Estimates, from a fitted model

For each compound: ML-estimated highest phonon frequency [THz]; ML-estimated formation enthalpy [eV/atom]; ML-estimated total thermal conductivity [W/m·K]
Li2MnH9: 60.7, -0.09, 3.20
Al8Si3N4: 18.9, -0.68, 29.6
Ta24Cu3Ru: 6.67, -0.03, 20.4
LiAlSbHO5: 48.7, -2.22, 3.92
Mg0.994Cr3.4Al0.003O2.601: 15.7, -1.60, 6.8
NaH4F5: 65.5, -1.97, 2.56
Al1.4In0.6SnTe4: 9.99, -0.46, 0.58
K3TbI6: 4.91, -1.67, 0.60